All values below are estimates from a machine-learned model of what the named method would give, not calculations or measurements. Some random noise has been added.

According to ML-estimated r²SCAN, the dopant segregation energy (positive if the dopant prefers the semiconductor interior to every interface site) for a single Al atom replacing Si placed at the LaCu₂ (relaxed from COD 1524225)-on-Si (111) interface (remark: an idealized interface) equals -0.9 eV.
ML-estimated HSE06 predicts the binding energy of the complex (energy cost of separating the pair) for neutral pair from neutral constituents for the platinum-chlorine pair (Pt_i–Cl_O) in tetragonal strontium titanate (I4/mcm) to be about -0.2 eV.
When a defect pair of Al at an interstitial site and a Sn-for-Ti substitution in tetragonal SrTiO3 is treated with ML-estimated HSE06, the association energy (neutral defects, > 0 is attractive) is 0.5 eV.
Entry for Se on a host lattice site at the Mo₃Ge (A15)/Si (110) interface (remark: an idealized interface): ML-estimated r²SCAN segregation energy per atom (most stable interface position minus a position inside the semiconductor) = about -2.0 eV.
Note on the (V_O + Ptᵢ) complex in rutile germanium dioxide (P4₂/mnm): complex binding energy (positive if bound) for neutral pair from neutral constituents with ML-estimated HSE06 is 4.52 eV.
System: the Cu interstitial in the interfacial region of Ni₂Si (Co2Si type)/SiGe (001) (remark: an idealized interface); functional: ML-estimated r²SCAN; segregation energy (final minus initial energy as the dopant leaves the semiconductor interior for the best interface site): -2.0 eV.
At the ML-estimated HSE06 level, the association energy (> 0 is attractive) for neutral defects for a defect pair of a barium atom occupying an aluminum lattice site and oxygen in an interstitial position in zinc-blende aluminium arsenide is 1.3 eV.
For the Ni-Cl pair ($\mathrm{Ni_{i}}$–$\mathrm{Cl_{i}}$) in α-Ge, the binding energy (positive if they attract) (between neutral defects) expected from ML-estimated HSE06 is 0.2 eV.
With ML-estimated HSE06, the pairing energy (neutral pair from neutral constituents, isolated defects minus complex) for the vacancy–calcium complex (Va_O–Ca_Ti) in rutile titanium dioxide is 4.5 eV.
For W₂C (111) coated with Sn (100), with B at 0.80 monolayer coverage at the boundary (remark: not checked against measurements), we find the ML-estimated r²SCAN relaxed film-substrate work of separation to be 0.9 J/m2.
Entry for a substitutional P atom sitting between the Zr₂Si film and the Ge (111) surface (remark: an idealized interface): ML-estimated r²SCAN segregation energy (final minus initial energy as the dopant leaves the semiconductor interior for the best interface site) = about -1.73 eV.
At the ML-estimated HSE06 level, the E_b (energy cost of separating the pair) for neutral defects for the Au–N complex (Auᵢ–Nᵢ) in sinoite (disilicon dinitride oxide) is 1.30 eV.
The ML-estimated r²SCAN+rVV10 work of separation (relaxed separated slabs minus the joined interface, per unit area, with the impurity on its preferred side) for Au (111)/VC (001) with 8.2e14 O atoms per square centimetre between film and substrate (remark: this method has passed no lab check, and failed one on pairs that react) is 0.4 J/m2.
